Calculated results with some random noise added

At the approximate HSE06 level, La on Zr's site next to interstitial H in HfZrO4 (space group Pc) (an ordered alloy) (remark: the host may rearrange around La_Zr–H_i(+2); the host may rearrange around La_Zr(+2)) shows a complex binding energy with E_F at the host's own trapped hole's level of -0.06 eV.
At the approximate HSE06 level, a nearest-neighbor pair of a vacant Zr site and a V_O vacancy in zircon, ZrSiO4 (remark: the host may rearrange around v_O–v_Zr(+3); v_O–v_Zr(+3) may not be converged; the host may rearrange around v_Zr(+1); a lower state of v_Zr(+1) may be missing) shows a binding energy evaluated at the valence band's top of 1.26 eV.
According to approximate HSE06, a complex of substitutional Ge on the Zr sublattice and N on the O site in m-ZrO2 has a transition level below conduction band (+4/+3) of 3.58 eV.
At the approximate HSE06 level, the P_S substitutional defect immediately neighbouring one Ta atom in place of a host Mo atom in bulk 2H-MoS2 shows a transition level above valence band (-1/-2) of 0.85 eV.
According to approximate HSE06, Hf replacing an In atom paired with a vacancy on the O site in crystalline InGaZnO4, with Ga and Zn ordered in rows has a binding energy (positive if they attract) (between neutral defects) of -0.16 eV.
At the approximate r2SCAN level, vacancy-mediated fluorine diffusion in LiTaO3 (space group R3c) (rhombohedral, on O's site, paired with a vacancy of O, charge +3) (remark: The guest and the vacancy have formal charges of one sign, so they may repel, and be kept together only by the definition) shows a hopping barrier for long-range diffusion (in all three dimensions) of 1.24 eV.
At the approximate HSE06 level, Ca on Sn's site in rutile SnO2 (remark: the host may rearrange around Ca_Sn(+2)) shows a ε(+2/+1) above the valence band maximum of 0.16 eV.
At the approximate HSE06 level, the Al_Si substitutional defect immediately neighbouring N on the Si sublattice in silicon (remark: at or just beyond a band edge in HSE06) shows a location of ε(-1/-2) above the valence band edge of 1.31 eV.
At the approximate HSE06 level, a nearest-neighbor pair of substitutional N on the O sublattice and Al at a Ge site in quartz-type GeO2 shows an energy of the -1/-2 transition above the valence band top of 4.58 eV.
According to approximate HSE06, a S_O substitution next to titanium on the gallium site in beta-Ga2O3 has an energy released by the reaction S_O(+2) + Ti_Ga(+1) → S_O–Ti_Ga(+3) of -0.75 eV.
At the approximate HSE06 level, a vacancy on the O site beside Sn substituting for Zn in wurtzite ZnO shows a binding energy with pair and constituents neutral of 1.13 eV.
According to approximate HSE06, tin hopping via vacancies in AlAs (space group F-43m) (zinc-blende, on Al's site, paired with a vacancy of Al, charge -2) has a migration enthalpy (in all three dimensions) of 1.94 eV.